Values estimated by a neural network for materials that may not exist (not simulated directly)

Compound; Symmetry; Case; Theory; Remark; Result
SrLa2Sn3O9; P21/c; -; ML-r2SCAN+U; -; magnetization M 0.000 Bohr magnetons per atom
AgSc2Se3Cl; R3m; -; ML-r2SCAN+rVV10 shifted to the HSE06 gap; -; optical absorption coefficient for vertical transitions at a wavelength of 589 nm 0.0 per μm
rhombohedral CaTa2O3(PO4)2(10-11) slab; R-3m; from the bulk band edges; ML-HSE06; -; electron affinity (EA) 4.79 eV
cubic FeSi3Te4Ir4; P213; -; ML-r2SCAN with spin–orbit coupling; -; VB spin splitting 58.66 meV
orthorhombic Ag2HgGeO4; Fmm2; -; ML-r²SCAN; -; reflectance (λ = 633 nm) 15.3 %
tetragonal MgCd2Se2S; P42/nmc; -; ML-HSE06; -; refractive index n 2.24
tetragonal BaMo4O8(PO4)2; I-42m; fluorine incorporated on the oxygen sublattice, in the growth limit that most favours this defect; ML-r2SCAN with HSE06 band edges; further charges may be stable; ΔEf(q = 0) with the Fermi energy at the VBM 1.09 eV
monoclinic TiNbO3(PO4); Pc; at a temperature of 300 K; ML-r2SCAN+U; -; median lifetime of heat-carrying phonons 2.17 ps
CsNaTiS3; Cmcm; -; ML-r2SCAN+rVV10; -; hole DOS mass mdh 2.45 mₑ
monoclinic Pd8BiAu2; C2/m; -; ML-r²SCAN; -; C_abs/V of a small sphere in water (700–1350 nm) 3.85 μm²/μm³
hexagonal CeNdH2Cl4; P-6m2; -; ML-r2SCAN+rVV10; -; hole DOS mass mdh 19.6 mₑ
triclinic Sr4Sn3Se10; P1; -; ML-r²SCAN; -; Debye temperature TD 184 K